Surrogate-model predictions

| formula | space group | case | method | remark | result |
|---|---|---|---|---|---|
| 2H-tungsten diselenide | - | vacancy–nickel complex (V$_\text{Se}$–Ni$_\text{i}$) | ML-HSE | shallow levels aren't counted | trap depth E$_{c}$ − E$_{t}$ (0/−1) 0.32 eV |
| zircon (ZrSiO$_{4}$) | - | potassium–tantalum complex (K$_\text{Zr}$–Ta$_\text{Zr}$) | surrogate HSE | shallow levels aren't counted | trap level E$_{t}$ − E$_{v}$ (+1/0) 0.58 eV |
| 4H-silicon carbide | - | copper–oxygen complex (Cu$_\text{i}$–O$_\text{i}$) | ML-HSE | shallow levels aren't counted | trap depth E$_{c}$ − E$_{t}$ (+1/−1) 1 eV |
| AlN (aluminum nitride) | - | arsenic–potassium complex (As$_\text{N}$–K$_\text{i}$) | ML-HSE | - | binding energy E$_{b}$ for Fermi energy at the valence band edge (> 0 is attractive) -0.9 eV |
| InP (indium phosphide) | - | zinc–iron complex (Zn$_\text{In}$–Fe$_\text{i}$) | ML-HSE | shallow levels aren't counted | trap level E$_{t}$ − E$_{v}$ (+1/0) 0.59 eV |
| bixbyite indium(III) oxide | Ia$\bar{3}$ | tellurium–oxygen complex (Te$_\text{O}$–O$_\text{i}$) | ML-estimated HSE | - | binding energy E$_{b}$ for Te$_\text{O}^{0}$ + O$_\text{i}^{-2}$ ⇌ (Te$_\text{O}$-O$_\text{i}$)$^{-2}$ (> 0 is attractive) 0.64 eV |
| orthorhombic HfO$_{2}$ (hafnia) | Pca2$_{1}$ | vacancy–nitrogen complex (V$_\text{Hf}$–N$_\text{i}$) | ML-HSE | - | binding energy E$_{b}$ for Fermi energy at mid-gap (> 0 is attractive) 1.86 eV |
| monoclinic HfZrO$_{4}$ (HZO) | Pc | beryllium–scandium complex (Be$_\text{Zr}$–Sc$_\text{Zr}$), an ordered alloy | ML-estimated HSE | - | binding energy E$_{b}$ for Be$_\text{Zr}^{+1}$ + Sc$_\text{Zr}^{0}$ ⇌ (Be$_\text{Zr}$-Sc$_\text{Zr}$)$^{+1}$ (> 0 is attractive) 1.1 eV |
| monoclinic ZrO2 | P21/c | Ga on O's site next to La on Zr's site | ML-HSE | - | binding energy E$_{b}$ for neutral defects (> 0 is attractive) 3.01 eV |
| rutile SnO2 | P42/mnm | Ge on Sn's site next to a vacancy of Sn | estimated HSE | shallow levels aren't counted | trap level E$_{t}$ − E$_{v}$ (0/−1) 1.93 eV |
| alpha-quartz GeO2 | P3121 | P on O's site next to Zr on Ge's site | estimated HSE | shallow levels aren't counted | trap level E$_{t}$ − E$_{v}$ (+1/0) 2.97 eV |
| CuAu-type InGaAs$_{2}$ | - | molybdenum–vacancy complex (Mo$_\text{In}$–V$_\text{As}$), an ordered alloy | ML-estimated HSE | - | binding energy E$_{b}$ for neutral defects (> 0 is attractive) 0.4 eV |
| α-aluminum oxide | R$\bar{3}$c | tin–tin complex (Sn$_\text{Al}$–Sn$_\text{Al}$) | ML-predicted HSE | shallow levels aren't counted | trap level E$_{t}$ − E$_{v}$ (+2/0) 5.11 eV |
| AlAs (aluminum arsenide) | - | cobalt–hydrogen complex (Co$_\text{i}$–H$_\text{i}$) | ML-estimated HSE | shallow levels aren't counted | trap level E$_{t}$ − E$_{v}$ (+2/0) 0.5 eV |
| wurtzite GaN | P63mc | Ge on Ga's site next to W on Ga's site | estimated HSE | - | binding energy E$_{b}$ for Fermi energy at the conduction band edge (> 0 is attractive) 0.05 eV |
| hexagonal lanthana | - | strontium at the lanthanum position paired with a vanadium interstitial | surrogate HSE | - | binding energy E$_{b}$ for Fermi energy at the conduction band edge (> 0 is attractive) -0.04 eV |
| alpha-tin monoxide | - | bromine–phosphorus complex (Br$_\text{O}$–P$_\text{Sn}$) | ML-estimated HSE | - | binding energy E$_{b}$ for neutral defects (> 0 is attractive) 0.9 eV |
| cubic TaC (tantalum carbide) | Fm$\bar{3}$m | tantalum-vacancy-assisted migration of tantalum-site bismuth, rock-salt | ML-estimated r²SCAN | - | migration barrier 5.17 eV |
| h-boron nitride | P6$_{3}$/mmc | carbon–silicon complex (C$_\text{B}$–Si$_\text{B}$) | estimated HSE | shallow levels aren't counted | trap level E$_{t}$ − E$_{v}$ (0/−1) 4.79 eV |
| Si3N4 | P63/m | Zr migration by the interstitial mechanism, β-phase, charge +1 | surrogate HSE | - | migration barrier 1.01 eV |
| Ir (iridium) | - | iridium-vacancy-assisted migration of iridium-site lutetium | ML-estimated r²SCAN | - | migration barrier 2.72 eV |
| cubic boron arsenide | F$\bar{4}$3m | fluorine–iron complex (F$_\text{As}$–Fe$_\text{i}$) | ML-estimated HSE | - | binding energy E$_{b}$ for F$_\text{As}^{-2}$ + Fe$_\text{i}^{0}$ ⇌ (F$_\text{As}$-Fe$_\text{i}$)$^{-2}$ (> 0 is attractive) 1.89 eV |
| ZnO (zinc oxide) | - | carbon–antimony complex (C$_\text{O}$–Sb$_\text{Zn}$) | ML-estimated HSE | shallow levels aren't counted | trap level E$_{t}$ − E$_{v}$ (+1/0) 2.14 eV |
| monoclinic InGaZnO$_{4}$ (IGZO) | P2/m | rhenium–zirconium complex (Re$_\text{Zn}$–Zr$_\text{Ga}$), an ordered alloy | ML-estimated HSE | - | binding energy E$_{b}$ for Re$_\text{Zn}^{+4}$ + Zr$_\text{Ga}^{+1}$ ⇌ (Re$_\text{Zn}$-Zr$_\text{Ga}$)$^{+5}$ (> 0 is attractive) -1.16 eV |